Estimates, from a fitted model

For each compound: ML-estimated band-gap energy [eV]; ML-estimated formation enthalpy [eV per atom]
Dy(AgTe)3 = 0.58 -0.63
Ga1.08In0.92Se3 = 2.15 -0.74
Co3AsSe4Br = 1.34 -0.39
CuEuNdO3 = 1.80 -2.84
orthorhombic CuErEuSe3 (space group Pnma, no. 62) = 1.75 -1.74
Mn2Sr3S7 = 1.56 -1.55
GaK3P2 = 1.48 -0.57
Ca4Sn0.09S9Ge2.91Cl2 = 2.85 -1.50
orthorhombic CaZrO0.3Se2.7 (space group Pnma, no. 62) = 1.49 -1.97
Ba2GeSe2S2 = 2.67 -1.66
Co0.92Cr0.08Fe4CO8 = 2.00 -1.60
SnMg2Se4 = 1.77 -1.01
K6P0.95As0.05O5Cl = 4.70 -2.19
Hg2BN2Cl = 2.56 -0.24
LiPbBr2.7Cl0.3 = 3.22 -1.29
Al2SiTe3 = 1.87 -0.49
V2MnCaS7 = 1.08 -1.15
CsPbI1.4Br1.6 = 2.14 -1.26
cubic Na3TaS4 (space group P-43m, no. 215) = 3.33 -1.28
monoclinic SrMnTb2O6 (space group P21/c, no. 14) = 1.96 -3.22
LiCa0.08W1.92O6 = 3.54 -2.27
rhombohedral Ca2Y3P3O14 (space group R-3m, no. 166) = 7.23 -3.45
Ba0.75Sr2Ca0.25MoO6 = 2.80 -2.88
Cr6K9BO24 = 2.51 -2.05
NaNb2PSe10 = 1.33 -0.61
Ni2ZnCu2S2O2 = 1.36 -0.80
Bi24BSe39 = 0.57 -0.30
SrIn2Se4 = 2.38 -1.14
Te2S3O10 = 3.97 -1.21
AgCl0.6Br0.4 = 2.76 -0.59
ErV2SmO8 = 3.57 -3.17
SrSiAg2Se4 = 1.60 -0.85